ML-r²SCAN predicts that PrNiGa4 (Cm) (remark: 4f levels left out) has an estimated band gap of 0.00 eV.

ML-r²SCAN with HSE06 band edges predicts that a NbRh/Si (100) Schottky junction, with As segregation (remark: this method failed a lab check) has a Schottky barrier Φ_n of 0.45 eV.

ML-r²SCAN predicts that a TiN/AlP (001) Schottky junction has an areal energy density of the interface of 1.81 J/m^2.

ML-r²SCAN+rVV10 gives amorphous La26.4Bi8.4Y5.2O60 (remark: a learned potential made the glass) an elastic modulus (E) of 68 GPa.

ML-r²SCAN predicts that amorphous Ta12.7Sc8.4Ti7.4Bi5O66.6 (remark: a learned potential made the glass) has a low-frequency dielectric constant of 23.2.

ML-r²SCAN+rVV10 predicts that amorphous tin-arsenic-selenium (45 at.% Sn, 5 at.% As and 50 at.% Se) (remark: a learned potential made the glass) has a ΔE_f of -0.25 eV per atom.

ML-r²SCAN predicts that Sr2Ta2O7 (strontium pyrotantalate) (#63) has an electronic dielectric constant of 4.17.

ML-r²SCAN, quasi-harmonic to first order predicts that Os7RhGe8 (R3) has a mean linear thermal expansion coefficient at room temperature from r2SCAN of 5.3 ×10⁻⁶ K⁻¹.

ML-r²SCAN+rVV10 gives AuFe2PrS3O14 (#2) an effective mass of a hole (m*_h) of 18.7 m_0.

ML-r²SCAN predicts that C14H13IN2O3 (P-1) has an ε_s of 4.40.

ML-r²SCAN gives an isolated Nb impurity in Mn (manganese) (#217) a ΔH_sol (elemental solute reference) of -0.26 eV.

ML-r²SCAN gives Ag6PSe5I (Cc) a conduction-band effective mass of 0.187 m_0.

ML-r²SCAN gives (Al,Ge)O_x-inserted amorphous SiO2/HfO2 (inserted cations: 75% Al, 25% Ge) (remark: a learned potential made the glass; this method failed a lab check; the HfO2 is largely crystalline) a threshold-voltage change (ΔV_TH) of 0.176 V.

ML-r²SCAN+U gives Ni4CuLiO12 (#58) an estimated band gap of 0.00 eV.

ML-r²SCAN gives the (103) surface of RuRh3In3 (Pnma) a r²SCAN adsorption energy of F of -0.59 eV.

ML-r²SCAN with HSE06 band edges predicts that rhodium on the oxygen site in BaAl2P4O14 (#2) (remark: further charges may be stable) has an acceptor ionization energy (0/−) of 4.60 eV.